Estimates, from a fitted model

# ML-estimated bulk modulus K [GPa]; ML-estimated total thermal conductivity [W/(m K)]; ML-estimated ΔH_f [eV atom⁻¹]; ML-estimated melting point [K]
As3LuNaO17V3 is 71, 2.7, -2.18, 1200
Lu5Ga3O12 is 154, 6.9, -3.30, 2300
CeB2 is 143, 32, -0.70, 2500
SmN2 is 147, 9, -1.06, 1800
Mo3Co3Sb is 220, 4.0, -0.08, 1500
BaSr5O6 is 89, 2.9, -3.02, 2400
Bi2Ga4O2.7S6.3 is 41.7, 1.4, -1.04, 1200
Ga9Ca3O36Ge is 75, 2.9, -1.47, 1100